Estimates, from a fitted model

Columns: ML-estimated formation enthalpy per atom [eV/atom]; ML-estimated average atomic volume [Å^3]; ML-estimated thermal conductivity k [W/(m K)]
CeNb3O9 | -3.12, 12.55, 1.90
NiSn2 | -0.24, 19.43, 52
Ti4H2O9 | -2.83, 10.92, 3.68
Co5Si3 | -0.45, 11.12, 12.8
Ba3Pb | -0.49, 45.9, 0.56
HfMg | -0.01, 22.3, 28.8
Ti3C | -0.56, 14.29, 13.6
CeCl6NaRb2 | -2.44, 31.6, 0.82
Ce3Sb4 | -1.14, 29.9, 1.17
Ho2Se3 | -2.10, 27.1, 1.98
Ti5Os3 | -0.53, 15.19, 30.5
Y2Ni3 (Cmcm) | -0.41, 17.49, 16.1
SiHg5Cl2O6 | -1.10, 16.41, 1.22
MnH4NO4 | -0.87, 9.44, 1.54
Cs3.12As0.05P0.95O4 | -2.41, 22.0, 0.75
HfSn3 | -0.32, 23.2, 26.0
GaAuSe2 | -0.42, 23.8, 1.34
SnN3 | 0.45, 12.91, 14.0
CrS2 | -0.76, 16.58, 13.2
CoMnO2 | -1.67, 10.57, 6.5
CeC | -0.47, 18.91, 10.6
CeN2 | -1.33, 12.97, 10.9
SrYb4Pt4CO17 | -2.17, 12.05, 3.00
Nd2Al2In3Ni4Pb2 | -0.48, 19.43, 19.7